Estimated by a model fitted to DFT

LaPd3(100)/BaSnO3(100) stack by surrogate r2SCAN+rVV10 (remark: this method failed a lab check: work of separation) -> work of separation per unit area 3.44 J/m^2
CoAl(110) on Zr-ended SrZrO3(101) (orthorhombic perovskite structure) by surrogate r2SCAN+rVV10 (remark: this method failed a lab check: a work of adhesion's change between two substrates) -> interface separation energy 1.68 J/m^2
MgH2(100)/Zn2SnO4(010) [spinel (110)] stack by surrogate r2SCAN+rVV10 -> work of separation per unit area 2.72 J/m^2
CuSe2(010)/Ti3Se4(10-10) stack by surrogate r2SCAN+rVV10 -> work of separation per unit area 1.42 J/m^2
HfC(100)/MgGeP2(110) stack by surrogate r2SCAN+rVV10 (remark: this method failed a lab check: work of separation) -> work of separation per unit area 1.35 J/m^2
P-3m1 CaI2(0001) on F-43m AlP(100) by surrogate r2SCAN+rVV10 -> work of separation per unit area 0.22 J/m^2
CuGaSe2(110)/Na2PtO2(001) stack by surrogate r2SCAN+rVV10 -> work of separation per unit area 0.37 J/m^2
Ir4Si5(001)/Cs(100) stack by surrogate r2SCAN+rVV10 -> work of separation per unit area 1.31 J/m^2
KLaO2(10-14)/GaP(100) stack by surrogate r2SCAN+rVV10 -> work of separation per unit area 1.26 J/m^2
NbIr(101)/Cu(100) stack by surrogate r2SCAN+rVV10 -> work of separation per unit area 3.93 J/m^2
TiW(100) [bcc (100)]/ZrB2(10-11) stack by surrogate r2SCAN+rVV10 -> work of separation per unit area 3.87 J/m^2
MgSiAs2(101)/Li2S(110) stack by surrogate r2SCAN+rVV10 -> work of separation per unit area 0.68 J/m^2
NbSe3(001)/SrAg5(11-21) stack by surrogate r2SCAN+rVV10 -> work of separation per unit area 1.26 J/m^2
LiPd(10-11)/ZrTe5(010) stack by surrogate r2SCAN+rVV10 -> work of separation per unit area 1.42 J/m^2
NbAs2(20-1)/Li2CN2(100) stack by surrogate r2SCAN+rVV10 (remark: this method failed a lab check: work of separation) -> work of separation per unit area 0.5 J/m^2
Bi(0001) on PbO(001) by surrogate r2SCAN+rVV10 (remark: this method failed a lab check: a work of adhesion's change between two substrates) -> interface separation energy 0.31 J/m^2